Rough figures, taken from calculations and perturbed at random

crystal & symmetry & system & method & result \\
\hline
ferroelectric orthorhombic hafnia & - & C-on-O substitution paired with an O monovacancy & approximate hybrid DFT (HSE06) & association energy (($\mathrm{C_{O}}$–$\mathrm{V_{O}}$)$^{-4}$ from $\mathrm{C_{O}}^{-2}$ + $\mathrm{V_{O}}^{-2}$, positive if bound) 0.01 eV \\
diamond cubic Si & Fd-3m & Zn on Si's site next to interstitial Co & approximate hybrid DFT (HSE06) & (0/−1) thermodynamic transition level above the valence band edge 0.24 eV \\
4H-silicon carbide & - & B-on-C substitution paired with an interstitial F atom & approximate hybrid DFT (HSE06) & association energy (($\mathrm{B_{C}}$–$\mathrm{F_{i}}$)$^{+2}$ from $\mathrm{B_{C}}^{+1}$ + $\mathrm{F_{i}}^{+1}$, positive if bound) 2.42 eV \\